Machine-learning estimates for real and hypothetical materials (not first-principles results).

ML-r2SCAN meta-GGA run on BiGa5Ca5 in #187 finished: permittivity at 633 nm (ε2) = 24.6
ML-r2SCAN meta-GGA run on Cu16Ga8Y9Ba3 in #47 finished: permittivity at 633 nm (ε2) = 14.3
ML-r2SCAN meta-GGA run on Y2HfRh2 in P4/mbm finished: permittivity at 633 nm (ε2) = 21.4
ML-r2SCAN meta-GGA run on PtGeSi in #142 finished: permittivity at 633 nm (ε2) = 16.8
ML-r2SCAN meta-GGA run on InCoLa in #12 finished: permittivity at 633 nm (ε2) = 19.5
ML-r2SCAN meta-GGA run on Ti8B8Ir3Ru in #65 finished: permittivity at 633 nm (ε2) = 25.2
ML-r2SCAN meta-GGA run on AuCu6Ag5 in #65 finished: permittivity at 633 nm (ε2) = 4.6
ML-r2SCAN meta-GGA run on BaCa3La24ZnIn3 in Cmcm finished: permittivity at 633 nm (ε2) = 20.8
ML-r2SCAN meta-GGA run on RhRu5Al6 in #65 finished: permittivity at 633 nm (ε2) = 5.0
ML-r2SCAN meta-GGA run on ordered BaNi3Sn0.5Si0.5 in #12 finished: permittivity at 633 nm (ε2) = 15.9
ML-r2SCAN meta-GGA run on InRh4Ca2Ge3 in #115 finished: permittivity at 633 nm (ε2) = 15.0
ML-r2SCAN meta-GGA run on Rh2Co3Fe3 in #123 finished: permittivity at 633 nm (ε2) = 23.5
ML-r2SCAN meta-GGA run on IrTa8Ti2 in #12 finished: permittivity at 633 nm (ε2) = 18.4
ML-r2SCAN meta-GGA run on NbNiRuAl in F-43m finished: permittivity at 633 nm (ε2) = 22.8
ML-r2SCAN meta-GGA run on TaNb6Fe2 in C2/m finished: permittivity at 633 nm (ε2) = 29.7
ML-r2SCAN meta-GGA run on Ga4Ir4Mg3 in #71 finished: permittivity at 633 nm (ε2) = 21.7
ML-r2SCAN meta-GGA run on Sn2Mg2Ca2N in #164 finished: permittivity at 633 nm (ε2) = 10.6
ML-r2SCAN meta-GGA run on Au9Cu2Pt in #123 finished: permittivity at 633 nm (ε2) = 10.2
ML-r2SCAN meta-GGA run on Sr3Pd4Ho2 in #12 finished: permittivity at 633 nm (ε2) = 11.0
ML-r2SCAN meta-GGA run on FePdZrSr in #216 finished: permittivity at 633 nm (ε2) = 16.1
ML-r2SCAN meta-GGA run on RuCo5Nb6 in #71 finished: permittivity at 633 nm (ε2) = 25.9
ML-r2SCAN meta-GGA run on RhGa2Sn in Cmcm finished: permittivity at 633 nm (ε2) = 28.9
ML-r2SCAN+rVV10 run on GaInMg2N in #11 finished: permittivity at 633 nm (ε2) = 18.1
ML-r2SCAN meta-GGA run on Zn2Co2B in #127 finished: permittivity at 633 nm (ε2) = 20.2
ML-r2SCAN meta-GGA run on Al7ZnSr2 in #115 finished: permittivity at 633 nm (ε2) = 32.6
ML-r2SCAN meta-GGA run on V5ORu4 in #123 finished: permittivity at 633 nm (ε2) = 34.2
ML-r2SCAN meta-GGA run on CoAu2Ge in #107 finished: permittivity at 633 nm (ε2) = 26.1
ML-r2SCAN meta-GGA run on BaLaN3 in #199 finished: permittivity at 633 nm (ε2) = 3.2
ML-r2SCAN meta-GGA run on SnRu3Ga2 in #123 finished: permittivity at 633 nm (ε2) = 10.4
ML-r2SCAN meta-GGA run on Zr3Fe2 in P4/mbm finished: permittivity at 633 nm (ε2) = 22.9
ML-r2SCAN meta-GGA run on V5CoTa in #123 finished: permittivity at 633 nm (ε2) = 29.6
ML-r2SCAN meta-GGA run on GaYCr in #194 finished: permittivity at 633 nm (ε2) = 17.1